# Neural-network predictions for known or invented materials (not simulated directly)

ML-r2SCAN, quasi-harmonic to first order run on Ni3ZnCd2 (space group I41/amd, no. 141) finished: r²SCAN orientation-averaged coefficient of linear thermal expansion at room temperature = 15.3 10⁻⁶/K
ML-r2SCAN, quasi-harmonic to first order run on HfY3Re6Pd2 (space group P3m1, no. 156) finished: r²SCAN orientation-averaged coefficient of linear thermal expansion at room temperature = 6.4 10⁻⁶/K
ML-r²SCAN run on ZrSi12 (space group Fm-3m, no. 225) finished: αV/3 at room temperature = 4.2 10⁻⁶/K
ML-r2SCAN, quasi-harmonic to first order run on Ti2Ge2O7 (space group Ama2, no. 40) finished: r²SCAN orientation-averaged coefficient of linear thermal expansion at room temperature = 3.3 10⁻⁶/K